Estimated by a model fitted to DFT

At the ML-estimated r2SCAN+rVV10 level, β-Co(100) on tetragonal CuInS$_{2}$(101) (remark: this method failed a lab check: work of separation) shows a work per unit area to separate the interface into two free surfaces of 2.26 J/m^2.
According to ML-estimated r2SCAN+rVV10, cubic GaAs(110) on cubic NaCl(110) has a work per unit area to separate the interface into two free surfaces of 0.62 J/m^2.
According to ML-estimated r2SCAN+rVV10, cubic TaN(100) on monoclinic Ta$_{2}$Se$_{3}$(10-1) has a work per unit area to separate the interface into two free surfaces of 1.33 J/m^2.
According to ML-estimated r2SCAN+rVV10, tetragonal La$_{2}$O$_{2}$Te(102) on orthorhombic CsPbBr$_{3}$(010) has a work per unit area to separate the interface into two free surfaces of 0.79 J/m^2.
At the ML-estimated r2SCAN+rVV10 level, cubic LaCd(100) on hexagonal NbB$_{2}$(0001) shows a work per unit area to separate the interface into two free surfaces of 3.86 J/m^2.
According to ML-estimated r2SCAN+rVV10, tetragonal Co$_{2}$B(110) on cubic Ir(110) has a work per unit area to separate the interface into two free surfaces of 4.97 J/m^2.
At the ML-estimated r2SCAN+rVV10 level, SiC(110) [F-43m] on tetragonal MgF$_{2}$(110) shows a work per unit area to separate the interface into two free surfaces of 1.32 J/m^2.
According to ML-estimated r2SCAN+rVV10, cubic Laves phase YRh$_{2}$(111) on tetragonal MnIr(110) has a work per unit area to separate the interface into two free surfaces of 3.6 J/m^2.